Surrogate-model predictions for materials that may not exist:

| compound | space group | system | theory | result |
|---|---|---|---|---|
| CuAl2/Ga2AsP(110) Schottky contact | - | - | ML-r2SCAN | interface energy 0.9 J/m² |
| Mg3P2O8 | Cmce | Mg_P + P_Mg antisite pair, charge: 0 | ML-r2SCAN | energy to exchange two nearby atoms 5.7 eV |